Estimates for ideal, clean interfaces

a LaOF(101)/RbTbS2(0001) junction was studied in estimated r²SCAN+rVV10, where its work of separation equals 0.26 J/m².
a NbSe2(0001)/TbMg(111) junction was studied in estimated r²SCAN+rVV10, where its work of separation equals 2.47 J/m².
Within estimated r²SCAN+rVV10, Pmmn Cu3Ge(001) on P63/mmc Re(0001) is found to have a work of separation of 3.44 J/m².
a ZrRu(110)/YAlO3(001) junction was studied in estimated r²SCAN+rVV10 (remark: this method failed a lab check: work of separation), where its work of separation equals 1.92 J/m².
Within estimated r²SCAN+rVV10, P63/mmc Ru(10-11) on Pmn21 Cu2CdSiSe4(010) (remark: this method failed a lab check: work of separation) is found to have a work of separation of 2.1 J/m².
a CoPt(001)/Cu3Au(100) junction was studied in estimated r²SCAN+rVV10, where its work of separation equals 4.57 J/m².
an YSb(100)/NiSi(111) junction was studied in estimated r²SCAN+rVV10, where its work of separation equals 1.99 J/m².
Within estimated r²SCAN+rVV10, a Mo3Si(100)/TiGa3(101) junction is found to have a work of separation of 3.66 J/m².
Within estimated r²SCAN+rVV10, an Ag(111)/AlF3(0001) junction (remark: this method failed a lab check: work of separation) is found to have a work of separation of 0.23 J/m².
Within estimated r²SCAN+rVV10, a FeB(210)/Ir(100) junction is found to have a work of separation of 4.9 J/m².
Within estimated r²SCAN+rVV10, Imm2 Cu2GeTe3(101) on P-3m1 TiTe2(0001) is found to have a work of separation of 0.4 J/m².
a TaB(111)/SnO2(101) junction was studied in estimated r²SCAN+rVV10 (remark: this method failed a lab check: work of separation), where its work of separation equals 3.01 J/m².
Within estimated r²SCAN+rVV10, R-3m BaGeF6(10-10) on R-3c NdAlO3(11-20) is found to have a work of separation of 0.67 J/m².
C2/m Ni3Sn4(001) on Fm-3m CaSe(100) was studied in estimated r²SCAN+rVV10 (remark: this method failed a lab check: work of separation), where its work of separation equals 0.68 J/m².
Within estimated r²SCAN+rVV10, the Pd(111)/In2O3(01−12) (corundum structure) interface (remark: this method failed a lab check: a work of adhesion's change between two substrates) is found to have a work of separation of 1.8 J/m².
Within estimated r²SCAN+rVV10, a TmIn3(100)/Mg(0001) junction is found to have a work of separation of 1.5 J/m².
an InTe(110)/Cu2HgSiTe4(103) junction was studied in estimated r²SCAN+rVV10 (remark: this method failed a lab check: work of separation), where its work of separation equals 0.53 J/m².
Within estimated r²SCAN+rVV10, a Ti2GaN(0001)/YPt3(111) junction is found to have a work of separation of 5.38 J/m².
Within estimated r²SCAN+rVV10, a V2AlC(0001)/Al(100) junction is found to have a work of separation of 4.29 J/m².
an YRh2(110)/PrHg(110) junction was studied in estimated r²SCAN+rVV10, where its work of separation equals 3.1 J/m².
Sc(0001) on ZrO2(210) (polar orthorhombic hafnia structure) was studied in estimated r²SCAN+rVV10 (remark: this method failed a lab check: a work of adhesion's change between two substrates), where its work of separation equals 2.19 J/m².
a Th(100)/Si2N2O(110) junction was studied in estimated r²SCAN+rVV10 (remark: this method failed a lab check: work of separation), where its work of separation equals 2.56 J/m².
Within estimated r²SCAN+rVV10, P-6m2 ZrTe(11-20) on I-42d CuInSe2(101) (remark: this method failed a lab check: work of separation) is found to have a work of separation of 1.24 J/m².
Within estimated r²SCAN+rVV10, a Ca4As2O(001)/KH(100) junction is found to have a work of separation of 0.47 J/m².